bismuth niobate (BiNbO4) (Pnna, no. 52), Ni at an interstitial site (Ni_i) by an ML model of the study of a defect (r2SCAN, against HSE06's band edges) (remark: further charges may be stable) => defect's formation energy in mid-gap, under the growth that favours it 0.06 eV